tetragonal InVCl2F (#123); ML-r2SCAN+U shifted to the HSE06 gap; ideal solar cell efficiency for a 0.5 μm thick absorber with direct absorption only 7 %
Mg3InAgGeSe6 (Cmcm); ML-r2SCAN shifted to the HSE06 gap; ideal solar cell efficiency for a 0.5 μm thick absorber with direct absorption only 17 %
Cs5Li7V2Sn7Se20 (C2/m); ML-r2SCAN shifted to the HSE06 gap; ideal solar cell efficiency for a 0.5 μm thick absorber with direct absorption only 23 %
monoclinic Au2YPuTe4 (#10); ML-r2SCAN+rVV10 shifted to the HSE06 gap; ideal solar cell efficiency for a 0.5 μm thick absorber with direct absorption only 23 %
rhombohedral K3RhBr3Cl3 (#166); ML-r2SCAN+rVV10 shifted to the HSE06 gap; ideal solar cell efficiency for a 0.5 μm thick absorber with direct absorption only 2 %
monoclinic K3Sm3ZrSe6O23 (#4); ML-r2SCAN shifted to the HSE06 gap; ideal solar cell efficiency for a 0.5 μm thick absorber with direct absorption only 0 %
Na3AcMgGa3GeCl10 (P212121); ML-r2SCAN+rVV10 shifted to the HSE06 gap; ideal solar cell efficiency for a 0.5 μm thick absorber with direct absorption only 4 %
Li2NaBi (P63/mmc); ML-r2SCAN+rVV10 shifted to the HSE06 gap; ideal solar cell efficiency for a 0.5 μm thick absorber with direct absorption only 13 %
monoclinic Sr2Ti3O8 (#12); ML-r2SCAN+U shifted to the HSE06 gap; ideal solar cell efficiency for a 0.5 μm thick absorber with direct absorption only 0 %
RbAcSeS (R3m); ML-r2SCAN+rVV10 shifted to the HSE06 gap; ideal solar cell efficiency for a 0.5 μm thick absorber with direct absorption only 1 %
monoclinic NiVSiO5 (#9); ML-r2SCAN+U shifted to the HSE06 gap; ideal solar cell efficiency for a 0.5 μm thick absorber with direct absorption only 4 %
Sr2SiS4 (Fddd); ML-r2SCAN+rVV10 shifted to the HSE06 gap; ideal solar cell efficiency for a 0.5 μm thick absorber with direct absorption only 0 %
monoclinic SrIrCl5 (#15); ML-r2SCAN shifted to the HSE06 gap; ideal solar cell efficiency for a 0.5 μm thick absorber with direct absorption only 6 %
triclinic Cs3RbHf2Cl2F10 (#2); ML-r2SCAN shifted to the HSE06 gap; ideal solar cell efficiency for a 0.5 μm thick absorber with direct absorption only 0 %
monoclinic AsH24C10N3O6 (#4); ML-r2SCAN+rVV10 shifted to the HSE06 gap; ideal solar cell efficiency for a 0.5 μm thick absorber with direct absorption only 0 %
triclinic CoH2C8O8F12 (#2); ML-r2SCAN+U+rVV10 shifted to the HSE06 gap; ideal solar cell efficiency for a 0.5 μm thick absorber with direct absorption only 0 %